Estimated by a model fitted to DFT

When a Ti-for-Hf substitution adjacent to an interstitial Be atom (Ti_{Hf}–Be_{i}) in monoclinic hafnium dioxide in P21/c is calculated with estimated HSE06 (remark: shallow levels aren't counted), the ε(+/0) − Ev is 4.53 eV. When a Ge-for-C substitution adjacent to an I-for-Si substitution (Ge_{C}–I_{Si}) in 4H-carborundum is calculated with estimated HSE06 (remark: shallow levels aren't counted), the ε(3+/2+) − Ev is 1.16 eV. We ran ML-HSE06 on an interstitial Cl atom adjacent to an interstitial Ni atom (Cl_{i}–Ni_{i}) in c-elemental silicon (remark: shallow levels aren't counted) and found that its ε(+/0) − Ev is 1.02 eV.